ML-r2SCAN+rVV10 predicts that TlTa2I5 in #140 has a hole effective mass mh* of 2.06 m₀.
ML-HSE06 + SOC gives the AlAs/InP interface on In0.5625Al0.4375As(001) (remark: this method failed a lab check) a barrier height for electrons going from AlAs to InP of -0.32 eV.
ML-r²SCAN gives Na2Li2CdIn2Ge2S10 in #2 an ε∞ of 4.69.
ML-r2SCAN+rVV10 predicts that I4/mcm TlSe(100) grown on Im-3m Ra(110) (remark: this method failed a lab check) has a work of separation of 1.67 J/m2.
ML-r2SCAN+rVV10 with HSE06 band edges gives F-43m ZnS(100) on I-42d SiO2(100), fit 3 a barrier height for holes going from ZnS to SiO2 of 2.60 eV.
ML-r2SCAN+rVV10 gives amorphous S29Ge25Ti25Se21 (remark: a learned potential made the glass) a mass density of 4.00 g cm⁻³.
ML-r²SCAN predicts that a (0001)-oriented surface of Sc10Ge3Si3 in #189 has a specific surface energy of 1.40 J/m2.
ML-r2SCAN+U gives Ni2Ti3O7 in #2 a shear modulus of 79 GPa.
ML-r²SCAN gives ScNi4Be8 in #139 a shear modulus of 96 GPa.
ML-r2SCAN with HSE06 band edges predicts that Ga on B's site in ScBO3 in R-3c (in the growth that favours it most) (remark: further charges may be stable) has a formation energy ΔEf with the Fermi level at the center of the bandgap of 1.41 eV.
ML-r²SCAN predicts that Y12Al7Ge in I4/mcm has a bulk modulus B of 59 GPa.
an ML model of a dielectric-dependent hybrid + SOC predicts that the La0.5Bi0.5Al0.75Sc0.25O3/Ca0.5Pb0.5SnO3 interface on SrTiO3(001) (remark: this method failed a lab check) has a barrier height for holes going from La0.5Bi0.5Al0.75Sc0.25O3 to Ca0.5Pb0.5SnO3 of -0.52 eV.
ML-r2SCAN with HSE06 band edges predicts that a missing uranium atom in Na4UO5 in #129 (remark: further charges may be stable) has an acceptor ionization energy (0/-1) of 1.92 eV.
ML-r2SCAN with HSE06 band edges gives Se on As's site in Ca5Ga2As6 in Pbam (remark: further charges may be stable) an acceptor ionization energy (0/-1) of 0.51 eV.
ML-r²SCAN gives YAgSe2 in #10 a formation energy per atom of -1.41 eV atom⁻¹.
ML-r²SCAN gives a (10-10)-oriented surface of Zr2V3Pt in #194 a work function Φ of 3.70 eV.